Estimates for ideal, clean interfaces

ML-predicted r²SCAN+rVV10 predicts that hexagonal ZnO(10-10) on top of 4H SiC(0001)B has a W_sep of 3.3 J/m2.
ML-predicted r²SCAN+rVV10 predicts that Fm-3m Co2FeAl(100) on Pnma SrNbO3(010) has a W_sep of 4.1 J/m2.
ML-predicted r²SCAN+rVV10 gives orthorhombic Ag2O3(010) on top of cubic HfO2(110) a W_sep of 2.43 J/m2.
ML-predicted r²SCAN+rVV10 predicts that Pbam Ru5Si3(010) on Fm-3m YH2(111) has a W_sep of 2.58 J/m2.